Estimates for ideal, clean interfaces

Q: What does ML-estimated r2SCAN+rVV10 give for Fd-3m LaRh2(110) on P42/m PdS(101) (remark: this method failed a lab check: work of separation)?
A: The work of separation is 2.88 J/m².

Task: estimate the ML-estimated r2SCAN+rVV10 result for Fm-3m Al(100) on an I4/mcm Co2B(101) substrate.
Answer: work of separation 4.15 J/m²

Task: estimate the ML-estimated r2SCAN+rVV10 result for P-3m1 Nd2O2S(0001) on a C2/m Al2O3(100) substrate.
Answer: work of separation 0.85 J/m²

Q: What does ML-estimated r2SCAN+rVV10 give for Pm-3m Ti3AlN(110) on P4/nmm PbBrF(001) (remark: this method failed a lab check: work of separation)?
A: The work of separation is 1.37 J/m².

Task: estimate the ML-estimated r2SCAN+rVV10 result for I4/mmm Pt2Si(112) on an I4/mcm Mo2B(001) substrate.
Answer: work of separation 4.27 J/m²

Task: estimate the ML-estimated r2SCAN+rVV10 result for I-42d CuGaSe2(101) on a Pna21 BeSiN2(010) substrate.
Answer: work of separation 1.09 J/m²

Q: What does ML-estimated r2SCAN+rVV10 give for Fm-3m Ir(110) on a P63/mmc ScTe(10-13) substrate?
A: The work of separation is 3.93 J/m².

Task: estimate the ML-estimated r2SCAN+rVV10 result for Pm-3m TmIn3(100) on a Cmcm LaRh(010) substrate.
Answer: work of separation 1.89 J/m²

Q: What does ML-estimated r2SCAN+rVV10 give for P4/mmm TiAlN2(001) [rock salt (100)] on P63/mmc MoSe2(0001) (remark: this method failed a lab check: work of separation)?
A: The work of separation is 1.19 J/m².

Task: estimate the ML-estimated r2SCAN+rVV10 result for P-31c Ti6O(0001) on a P63/mmc NbSe2(0001) substrate.
Answer: work of separation 3.04 J/m²

Task: estimate the ML-estimated r2SCAN+rVV10 result for P4/mmm TiAl(001) on a Pnma NiSi(001) substrate.
Answer: work of separation 4.71 J/m²

Q: What does ML-estimated r2SCAN+rVV10 give for Fm-3m Ni(100) on R-3m B(01-12) (remark: this method failed a lab check: work of separation)?
A: The work of separation is 4.86 J/m².

Q: What does ML-estimated r2SCAN+rVV10 give for Pa-3 RuSe2(100) on a P4/nmm BaZrN2(001) substrate?
A: The work of separation is 0.77 J/m².

Q: What does ML-estimated r2SCAN+rVV10 give for P-6m2 MoC(11-20) on Cmc21 Si2N2O(010) (remark: this method failed a lab check: work of separation)?
A: The work of separation is 3.54 J/m².

Q: What does ML-estimated r2SCAN+rVV10 give for I41/amd MoB(001) on an I4/mcm Pt3Ge(112) substrate?
A: The work of separation is 3.65 J/m².

Task: estimate the ML-estimated r2SCAN+rVV10 result for I4/mmm Pt2Si(101) on a Fm-3m K2S(111) substrate (remark: this method failed a lab check: work of separation).
Answer: work of separation 0.62 J/m²

Q: What does ML-estimated r2SCAN+rVV10 give for R-3m Sb(0001) on a P-6m2 MoP(0001) substrate?
A: The work of separation is 2.53 J/m².

Q: What does ML-estimated r2SCAN+rVV10 give for P-3m1 Ge2As2Te5(0001) on a P63/mmc Na3Sb(0001) substrate?
A: The work of separation is 0.46 J/m².

Task: estimate the ML-estimated r2SCAN+rVV10 result for P63/mmc Lu(10-10) on a Pnma PtSi(101) substrate.
Answer: work of separation 3.86 J/m²

Q: What does ML-estimated r2SCAN+rVV10 give for P-6m2 WN(0001) on a Pm-3n Nb3Sn(110) substrate?
A: The work of separation is 5.89 J/m².

Q: What does ML-estimated r2SCAN+rVV10 give for Cmc21 Cs2S3(110) on Cmcm AgCuS(100)?
A: The work of separation is 0.47 J/m².

Task: estimate the ML-estimated r2SCAN+rVV10 result for Cmcm FeAl6(111) on an Im-3m Na(110) substrate.
Answer: work of separation 1.04 J/m²

Task: estimate the ML-estimated r2SCAN+rVV10 result for Pm-3m LiTl(110) on Pm-3m YPt3(100).
Answer: work of separation 3 J/m²

Q: What does ML-estimated r2SCAN+rVV10 give for Pm-3m SrHg(100) on Pm-3m VRh3(100)?
A: The work of separation is 3.03 J/m².

Q: What does ML-estimated r2SCAN+rVV10 give for Fdd2 Y3Ge5(011) on a P42/n Zr3Ge(100) substrate?
A: The work of separation is 3.31 J/m².

Q: What does ML-estimated r2SCAN+rVV10 give for P2/c MgWO4(110) on Pca21 ZrO2(110)?
A: The work of separation is 2.93 J/m².

Task: estimate the ML-estimated r2SCAN+rVV10 result for Im-3m K(110) on an I41/a CaWO4(001) substrate (remark: this method failed a lab check: work of separation).
Answer: work of separation 0.47 J/m²

Task: estimate the ML-estimated r2SCAN+rVV10 result for P21/m ZrSe3(001) on an Ibam SiS2(010) substrate.
Answer: work of separation 0.21 J/m²

Q: What does ML-estimated r2SCAN+rVV10 give for Pm-3m TmIn3(110) on a Pm-3m VIr3(100) substrate?
A: The work of separation is 3.68 J/m².

Task: estimate the ML-estimated r2SCAN+rVV10 result for C2/c BiVO4(010) on P42/nmc HfO2(001).
Answer: work of separation 2.16 J/m²

Task: estimate the ML-estimated r2SCAN+rVV10 result for P42/n Nb3Si(100) on a P43212 ZnP2(001) substrate (remark: this method failed a lab check: work of separation).
Answer: work of separation 2.58 J/m²

Task: estimate the ML-estimated r2SCAN+rVV10 result for R-3m TlBiS2(0001) on a Fm-3m HgF2(111) substrate.
Answer: work of separation 0.59 J/m²